Estimated by a model fitted to DFT

Q: What does ML-estimated HSE06 give for the Ni_i defect immediately neighbouring Ga substituting for Si in 4H-SiC [P63mc] (remark: shallow levels aren't counted)?
A: The transition level above valence band (+1/0) is 0.54 eV.

Task: estimate the ML-estimated hybrid DFT (HSE06) result for N on Si's site next to vanadium (V, which isn't a vacancy) on Si's site in diamond cubic Si [Fd-3m] (remark: shallow levels aren't counted).
Answer: (0/-) charge transition level above the VBM 1.09 eV

Task: estimate the ML-HSE06 result for a nearest-neighbor pair of silicon at an oxygen site and barium on the hafnium site in monoclinic HfO2.
Answer: equilibrium binding energy at the host's own trapped hole's level 1.92 eV

Q: What does surrogate HSE06 give for an extra, interstitial Na atom beside Y replacing a Zr atom in m-ZrO2 (remark: shallow levels aren't counted)?
A: The thermodynamic charge transition level (+1/0) from the valence band is 0.36 eV.